Formula  Symmetry  System  Theory  Remark  Result
Ga1 O4 Pt1  No. 15  -  ML-r2SCAN+rVV10  -  enthalpy of formation -1.08 eV/atom
P63/mmc Zr(0001) on R3m InGaZnO4(11-20)  -  -  ML-r2SCAN+rVV10  this method failed a lab check  work of separation (WoS) 3.66 J/m²
Cs2 O7 Sc4  No. 12  (010) face  ML-r2SCAN  -  γ_surf 0.56 J/m²
Cd2 Cs1 P2 Rb1  No. 164  -  ML-r2SCAN+rVV10  -  average electron effective mass 0.116 m_0